Values estimated by a neural network for possibly hypothetical materials (not first-principles results):

According to ML-DFT-r2SCAN, AuCd on amorphous Al2O3 (remark: a learned potential made the glass) has an unrelaxed W_sep of 0.7 J m-2.

According to ML-r²SCAN with HSE06 band edges, the ZrPd₃–AlN(101̄0) interface (remark: this method failed a lab check) has an electron barrier height of 2.8 eV.

According to ML-DFT-r2SCAN, CaMnPdAu (space group Amm2, orthorhombic) has an E_form of -0.6 eV atom⁻¹.

At the ML-DFT-r2SCAN level, Ca₃GaAlSe₆ (space group C2, monoclinic) (remark: without LO-TO splitting) shows a highest phonon wavenumber at q = 0 (without LO–TO splitting) of 359 cm⁻¹.

At the ML-r²SCAN+rVV10 with HSE06 band edges level, Rh(111) on Zr-ended CaZrO3(010) (orthorhombic perovskite structure) shows an electron barrier height of 2.7 eV.

At the ML-r²SCAN+rVV10 level, Cs₅AuBi₂ (space group R3̄m, rhombohedral) shows an E_form of -0.5 eV atom⁻¹.

At the ML-DFT-PBEsol level, KHg12 (space group P3m1) shows a shear modulus of 5 GPa.

According to ML-DFT-HSE06, ZnHg2S3 (space group Imm2) has a high-frequency dielectric constant of 7.0.

At the ML-DFT-r2SCAN level, TiVIrAl (space group F4̄3m, cubic) shows an estimated band-gap energy of 0.4 eV.

According to ML-r²SCAN with HSE06's shift, a-Se₀.₄₃Sb₀.₂₁Ge₀.₂Te₀.₁₆ (remark: a learned potential made the glass; this method failed a lab check) has an estimated optical band gap (Tauc) of 1.0 eV.

According to ML-r²SCAN with HSE06's shift, a-Te₀.₄₃Ag₀.₃S₀.₂₃As₀.₀₄ (remark: a learned potential made the glass; this method failed a lab check) has an estimated optical band gap (Tauc) of 0.5 eV.

At the ML-DFT-r2SCAN level, Ni₄Zn₄As₄H (space group Cm, monoclinic) shows a shear modulus of 36 GPa.

At the ML-r²SCAN+rVV10 level, RbIr₂B₂ (001) (space group I4/mmm, tetragonal) shows a WF of 1.6 eV.

At the ML-DFT-HSE06 level, a chlorine atom occupying an oxygen lattice site (ClO) in PtTe₁₅O₄₈ (space group R3̄, rhombohedral) (remark: further charges may be stable) shows a donor level (0/+1) above Ev of 2.5 eV.

According to ML-DFT-r2SCAN, Ti₄TaC₄N (space group C2/m, monoclinic) has an estimated band-gap energy of 0.0 eV.

According to ML-r²SCAN with HSE06 band edges, an aluminum atom occupying a titanium lattice site (AlTi) in TiSiO₄ (space group F4̄3m, cubic) (remark: further charges may be stable) has an acceptor level (−1/0) above Ev of 2.1 eV.

According to ML-r²SCAN+rVV10 with HSE06 band edges, tetragonal GdVO₄(110) on rhombohedral LaAlO₃(101̄4) (remark: 4f levels left out) has a valence band offset (GdVO₄ relative to LaAlO₃) of -0.9 eV.

At the ML-DFT-HSE06 level, the (201) surface of LaWO4 (space group P21) (from the bulk band edges) shows an IP of 4.5 eV.

According to ML-r²SCAN+rVV10, LiScAu (011) (space group Cmcm, orthorhombic) has a surface energy σ of 1.2 J m-2.

According to ML-DFT-PBEsol, Pt₃Si (001) (space group I4/mcm, tetragonal) has a WF of 5.3 eV.

At the ML-DFT-r2SCAN level, Cs₄FeGe₂Te₇ (space group C2, monoclinic) (at 300 K) shows a lattice thermal conductivity κ_pure of isotopically pure material of 0.28 W m-1 K-1.

At the ML-DFT-r2SCAN level, a-SiO₂/a-HfO₂ (oxide layer: 75% C + 25% Bi) (remark: a learned potential made the glass; this method failed a lab check; the HfO2 is largely crystalline) shows a shift in threshold voltage of -0.77 V.

According to ML-r²SCAN with HSE06's shift, a-Ti₀.₇₁Hf₀.₁₉Al₀.₁Ox (remark: a learned potential made the glass; this method failed a lab check) has an estimated optical band gap (Tauc) of 4.1 eV.

According to ML-DFT-HSE06, Ag3Nd2BiO6 (space group Fddd) (remark: 4f levels left out) has an estimated band-gap energy of 2.7 eV.